# Values estimated by a neural network for possibly hypothetical materials

ML-HSE06 hybrid DFT run on NaSbTaS4 (Cm) finished: estimated band gap = 0.00 eV
ML-r²SCAN+U+rVV10 run on Ti4H20Cl4CoS2O4 (P-1) finished: hole mass = 17.8 m_e